ML estimates for known or invented materials (not calculations).

monolayer antimonene contacted by Hf (10-10) / ML-r2SCAN+rVV10 / unrelaxed work of separation 4.50 J/m²
cubic Ca (Im-3m), V in dilute solid solution / ML-DFT-r2SCAN / heat of solution from its element 1.24 eV